# Estimates from a network trained on simulations for real and hypothetical materials

ML-r2SCAN meta-GGA gives Y3ScAl4O12 (space group Pm) a shear modulus of elasticity of 125 GPa.